Properties predicted by machine learning for real and hypothetical materials (not first-principles results).

ML-r2SCAN with HSE06 band edges run on rhombohedral YAl3O6 (space group R-3), nitrogen atom occupying an oxygen lattice site (N(O)) (remark: further charges may be stable) finished: (0/1-) charge transition level above the VBM = 2.38 eV
ML-hybrid DFT (HSE06) run on orthorhombic Ca10Ge2As3P (space group Immm) finished: predicted E_g = 1.01 eV
ML-HSE06 + spin-orbit coupling run on InGaAs (In content 93.75%)–In0.25Al0.75As0.5625Sb0.4375 heterointerface, pseudomorphic on GaSb(001) (remark: this method failed a lab check) finished: VBO (In0.9375Ga0.0625As relative to In0.25Al0.75As0.5625Sb0.4375) = -0.05 eV
ML-DFT (r2SCAN) run on monoclinic Hf2Zr3Sc4Ti3N12 (space group C2/m) finished: E_f = -2.00 eV atom⁻¹